Machine-learning estimates, not calculations

Calculations on Ag on Hf's site next to La on Hf's site in monoclinic HfO2 (P21/c) with ML-predicted HSE06 yield an E_bind ((Ag_Hf-La_Hf)²⁻ from Ag_Hf⁻ + La_Hf⁻, positive = bound) of 0.59 eV.